Estimated by a model fitted to DFT

Within surrogate HSE06, interstitial Zn diffusion in Si2N2O (Cmc21) (orthorhombic, charge +1) is found to have a migration barrier of 0.45 eV. The Ge_B–V_B complex [0] in BAs (zinc-blende) was studied in ML-predicted HSE06, where its long-range migration barrier equals 4 eV. Within ML-estimated r2SCAN, Ta_Ca–V_Ca pair in charge state +1 in CaF2 (fluorite-type) is found to have a migration barrier of 3.02 eV. Within surrogate HSE06, N_O bound to a nearest-neighbour O vacancy [-1] in In2O3 (bixbyite) is found to have a rate-limiting migration barrier of 2.43 eV. Within ML-r2SCAN, Pd migration by the interstitial mechanism in ZrO2 (P21/c) (monoclinic, charge +1) is found to have a kinetic barrier to long-range diffusion of 2.72 eV. Interstitial vanadium diffusion in rhombohedral TaLiO3 (doubly positive) was studied in ML-r²SCAN, where its migration barrier equals 2.3 eV. Hf migration by the vacancy mechanism in ZnSe (F-43m) (zinc-blende, on Zn's site, paired with a vacancy of Zn, charge 0) was studied in surrogate r2SCAN, where its migration barrier equals 1.61 eV. Within ML-r2SCAN, the interstitial As atom with charge +1 in YOF (rhombohedral) is found to have a hopping barrier for long-range diffusion of 1.38 eV. Y_Ga bound to a nearest-neighbour Ga vacancy with charge -3 in GaSb (zinc-blende) was studied in ML-estimated r2SCAN, where its migration energy equals 2.21 eV. Interstitial Co atoms [0] in 4H-SiC was studied in ML-estimated r2SCAN, where its hopping barrier for long-range diffusion equals 1.44 eV. Fe interstitial [+3] in GeO2 (rutile) was studied in ML-HSE06, where its migration energy equals 0.84 eV. The Ta interstitial with charge 0 in CdTe (zinc-blende) was studied in ML-predicted r2SCAN, where its migration energy equals 1.11 eV.